Machine-learning estimates, not calculations

In$_{2}$S$_{3}$ (001) [I4$_{1}$/amd]/Cu$_{3}$VS$_{4}$ (100) [P$\bar{4}$3m]; ML-r²SCAN+rVV10; work of separation: 0.85 J/m²
P41212 Ti5Si4(001) on Fm-3m K2PtCl6(100); ML-r²SCAN+rVV10 (remark: this method failed a lab check: work of separation); work of separation: 1.83 J/m²
BaMoO$_{3}$ (100) [Pm$\bar{3}$m]/Pt (110) [Fm$\bar{3}$m]; ML-r²SCAN+rVV10; work of separation: 2.6 J/m²
NiSi$_{2}$ (111) [Fm$\bar{3}$m]/Cu$_{2}$SnTe$_{3}$ (101) [Imm2]; ML-r²SCAN+rVV10; work of separation: 1.22 J/m²
Ni(111) on NiGe(111) (MnP structure); ML-r²SCAN+rVV10 (remark: this method has passed no lab check, and failed one on pairs that react); work of separation: 3.48 J/m²
ErAs (100) [Fm$\bar{3}$m]/ScPt$_{3}$ (111) [Pm$\bar{3}$m]; ML-r²SCAN+rVV10; work of separation: 2.46 J/m²
C2/m In2Ge2O7(010) on Fm-3m HfO2(111); ML-r²SCAN+rVV10; work of separation: 1.27 J/m²
PdTe (10$\bar{1}$0) [P6$_{3}$/mmc]/NbAu$_{2}$ (11$\bar{2}$0) [P6/mmm]; ML-r²SCAN+rVV10; work of separation: 2.05 J/m²
Nb (110) [Im$\bar{3}$m]/Ir$_{3}$Si (101) [I4/mcm]; ML-r²SCAN+rVV10; work of separation: 5.66 J/m²
HoRh (100) [Pm$\bar{3}$m]/LaMg (110) [Pm$\bar{3}$m]; ML-r²SCAN+rVV10; work of separation: 3.17 J/m²
P63/mmc Ti2AlN(0001) on P4/nmm ZrSiS(001); ML-r²SCAN+rVV10; work of separation: 3.18 J/m²
NdGa$_{2}$ (10$\bar{1}$1) [P6/mmm]/CsPbBr$_{3}$ (110) [Pm$\bar{3}$m]; ML-r²SCAN+rVV10 (remark: this method failed a lab check: work of separation); work of separation: 0.88 J/m²
MnAl (201) [P4/mmm]/CaHBr (001) [P4/nmm]; ML-r²SCAN+rVV10 (remark: this method failed a lab check: work of separation); work of separation: 0.33 J/m²
R-3m Sb(0001) on P213 PdGa(111); ML-r²SCAN+rVV10; work of separation: 1.53 J/m²
Ti$_{2}$N (111)/Al (111) interface; ML-r²SCAN+rVV10 (remark: this method has passed no lab check, and failed one on pairs that react); work of separation: 2.43 J/m²
ZrB$_{2}$ (0001) [P6/mmm]/NbSe$_{2}$ (0001) [P6$_{3}$/mmc]; ML-r²SCAN+rVV10; work of separation: 2.84 J/m²
ErMg (111) [Pm$\bar{3}$m]/ScB$_{2}$ (10$\bar{1}$1) [P6/mmm]; ML-r²SCAN+rVV10; work of separation: 2.8 J/m²
PtSi (011)/Pt (111) interface; ML-r²SCAN+rVV10 (remark: this method has passed no lab check, and failed one on pairs that react); work of separation: 3.56 J/m²
ThN (100) [Fm$\bar{3}$m]/PdS (110) [P4$_{2}$/m]; ML-r²SCAN+rVV10 (remark: this method failed a lab check: work of separation); work of separation: 2.45 J/m²
Pd$_{2}$Si (11$\bar{2}$1) [P$\bar{6}$2m]/Co (100) [Fm$\bar{3}$m]; ML-r²SCAN+rVV10; work of separation: 3.82 J/m²
Imm2 SrSi6N8(100) on R-3m KNdTe2(10-14); ML-r²SCAN+rVV10; work of separation: 1.18 J/m²
Cu$_{3}$Ge (001) [Pmmn]/Ti$_{5}$Si$_{3}$ (10$\bar{1}$0) [P6$_{3}$/mcm]; ML-r²SCAN+rVV10; work of separation: 3.63 J/m²
In (101) [I4/mmm]/SiC (110) [F$\bar{4}$3m]; ML-r²SCAN+rVV10 (remark: this method failed a lab check: work of separation); work of separation: 1.73 J/m²
GaN (10$\bar{1}$0)/Os (0001) interface; ML-r²SCAN+rVV10 (remark: this method failed its lab check); work of separation: 2.35 J/m²
ScTe (10$\bar{1}$0) [P6$_{3}$/mmc]/BaH$_{2}$ (001) [Pnma]; ML-r²SCAN+rVV10 (remark: this method failed a lab check: work of separation); work of separation: 0.6 J/m²
B-terminated HfB$_{2}$ (0001)/Sr (001) interface; ML-r²SCAN+rVV10 (remark: this method has passed no lab check, and failed one on pairs that react); work of separation: 2.97 J/m²
I-42d CdSnP2(110) on F-43m YPtSb(110); ML-r²SCAN+rVV10; work of separation: 1.42 J/m²
TiC (100) [Fm$\bar{3}$m]/ScAl$_{3}$ (100) [Pm$\bar{3}$m]; ML-r²SCAN+rVV10; work of separation: 2.3 J/m²
Pt$_{3}$Te$_{4}$ (0001) [R$\bar{3}$m]/CuAu (001) [P4/mmm]; ML-r²SCAN+rVV10; work of separation: 1.72 J/m²
BaSO$_{4}$ (100)/Ca (001) interface; ML-r²SCAN+rVV10 (remark: this method failed a lab check: a work of adhesion's change between two substrates); work of separation: 0.97 J/m²
Cmcm TaB(010) on P-62m SrAs(10-10); ML-r²SCAN+rVV10 (remark: this method failed a lab check: work of separation); work of separation: 2.32 J/m²
P-3m1 Ta2C(0001) on P-3m1 La2O2Se(0001); ML-r²SCAN+rVV10 (remark: this method failed a lab check: work of separation); work of separation: 1.72 J/m²